Estimated by a model fitted to DFT

| formula | space group | case | method | remark | result |
|---|---|---|---|---|---|
| monoclinic HfO2 | P21/c | Li on Hf's site next to interstitial H | ML-predicted HSE06 | shallow levels aren't counted | (0/2−) transition level below the conduction band 4.21 eV |
| bixbyite Y2O3 | - | Sc_Y-N_O complex | ML-predicted HSE06 | shallow levels aren't counted | (0/−) acceptor level above the valence band 2.52 eV |
| rutile SnO2 | - | N_O-Hf_Sn complex | estimated HSE06 | - | pairing energy for Fermi energy at the valence band edge (isolated defects minus complex) 0.39 eV |
| rutile TiO2 | - | K_i-Mn_Ti complex | ML-HSE06 | - | pairing energy for neutral pair from neutral constituents (isolated defects minus complex) 1.8 eV |